Estimated by a model fitted to DFT

estimated HSE06 predicts that a titanium–niobium defect pair (Ti_Hf–Nb_Hf) in monoclinic HfO2 has a pair binding energy for Nb_Hf^{+} + Ti_Hf^{+} ⇌ (Nb_Hf-Ti_Hf)^{2+} (> 0 is attractive) of -0.1 eV.

ML-estimated HSE06 predicts that a tungsten–barium defect pair (W_Ga–Ba_Ga) in β-Ga2O3 has a pair binding energy for Ba_Ga^{-} + W_Ga^{0} ⇌ (Ba_Ga-W_Ga)^{-} (> 0 is attractive) of 0.08 eV.

ML-predicted HSE06 gives a rhenium–boron defect pair (Re_Mo–B_Mo) in 2H-MoS2 [P6_3/mmc] a pair binding energy for B_Mo^{-} + Re_Mo^{+} ⇌ (B_Mo-Re_Mo)^{0} (> 0 is attractive) of 0.42 eV.

ML-estimated HSE06 gives the vanadium interstitial adjacent to a substitutional nitrogen impurity at the oxygen site in rutile SnO2 a pair binding energy for neutral pair from neutral constituents (> 0 is attractive) of 1.57 eV.

ML-HSE06 gives a zirconium–lanthanum defect pair (Zr_In–La_In) in bixbyite In2O3 a pair binding energy for La_In^{0} + Zr_In^{+} ⇌ (La_In-Zr_In)^{+} (> 0 is attractive) of 0.12 eV.

surrogate HSE06 predicts that a vacancy–yttrium defect pair (v_Ga–Y_Ga) in GaN (remark: shallow levels aren't counted) has a transition level ε(+/0) measured down from the CBM of 2.58 eV.

ML-predicted HSE06 predicts that a nickel–fluorine defect pair (Ni_i–F_i) in theta-Al2O3 has a pair binding energy for neutral pair from neutral constituents (> 0 is attractive) of 3.18 eV.

estimated HSE06 gives a beryllium–yttrium defect pair (Be_i–Y_Hf) in ordered Hf0.5Zr0.5O2 [Pc] (modeled as an ordered alloy) a pair binding energy for Fermi level at the host's own trapped hole's level (> 0 is attractive) of 0.1 eV.

ML-estimated HSE06 gives a nickel–tantalum defect pair (Ni_i–Ta_Zr) in monoclinic ZrO2 [P2_1/c] (remark: shallow levels aren't counted) a transition level ε(0/-) measured from the VBM of 4.86 eV.

ML-predicted HSE06 predicts that a barium–boron defect pair (Ba_C–B_Si) in β-SiC has a pair binding energy for B_Si^{0} + Ba_C^{2+} ⇌ (B_Si-Ba_C)^{2+} (> 0 is attractive) of 2.98 eV.

surrogate HSE06 predicts that a beryllium–fluorine defect pair (Be_i–F_O) in zircon-type HfSiO4 has a pair binding energy for F_O^{+} + Be_i^{2+} ⇌ (F_O-Be_i)^{3+} (> 0 is attractive) of -0.76 eV.

surrogate HSE06 predicts that F on O's site next to Sc on Ge's site in rutile GeO2 [P42/mnm] has a pair binding energy for neutral pair from neutral constituents (> 0 is attractive) of 4.09 eV.

ML-estimated HSE06 predicts that Sc on B's site next to Y on B's site in h-BN [P63/mmc] (remark: shallow levels aren't counted) has a transition level ε(2+/+) measured from the VBM of 0.15 eV.

surrogate HSE06 predicts that Mn on Al's site next to O on N's site in wurtzite AlN [P63mc] (remark: shallow levels aren't counted) has a transition level ε(+/0) measured from the VBM of 1.54 eV.

surrogate HSE06 gives a chromium–vacancy defect pair (Cr_i–v_Si) in α-quartz SiO2 [P3_221] (remark: shallow levels aren't counted) a transition level ε(2-/3-) measured from the VBM of 7.17 eV.

surrogate HSE06 predicts that Y on La's site next to interstitial Ni in hexagonal La2O3 [P-3m1] has a pair binding energy for EF at the CBM (> 0 is attractive) of 0.15 eV.